Formula & Space group & System & Theory & Surface energy [J/m2] \\
\hline
trigonal KAl2SiAs (01-11) & P3m1 & - & ML-r2SCAN+rVV10 & 0.57 \\
Sc3Ir2Au2 & I4/mmm & (107) surface & ML-r2SCAN & 1.54 \\
orthorhombic KGd2H2O2 (102) & Pnc2 & - & ML-r2SCAN & 0.57 \\
triclinic K6Mg2Cd4Te6Se3 (112) & P1 & - & ML-r2SCAN+rVV10 & 0.38 \\
MgPo & P63/mmc & (10-12) surface & ML-r2SCAN & 0.36 \\
rhombohedral Sr6Ca2YO9 (11-23) & R-3 & - & ML-PBEsol & 0.61 \\
cubic ZrSi (111) & P-43m & - & ML-r2SCAN & 1.48 \\
orthorhombic GaInZn (021) & Cmcm & - & ML-r2SCAN & 0.49 \\
cubic VAl12 (310) & Im-3 & - & ML-r2SCAN & 1.21 \\
PaAs & Fm-3m & (100) surface & ML-r2SCAN+rVV10 & 1.36 \\
YMgFeCuRh4 & P63mc & (10-12) surface & ML-r2SCAN & 1.87 \\
hexagonal Ca5MnZnGe2N7 (10-10) & P-6m2 & - & ML-r2SCAN+rVV10 & 1.26 \\
tetragonal LaAl4Ru (001) & I4mm & - & ML-r2SCAN & 1.19 \\
triclinic C12V4N12ClF31 (010) & P1 & - & ML-r2SCAN+rVV10 & 0.13 \\
monoclinic CuGeS3 (10-1) & P21/m & - & ML-r2SCAN & 0.11 \\
orthorhombic Sc3MnGe (100) & Cmcm & - & ML-r2SCAN & 1.32 \\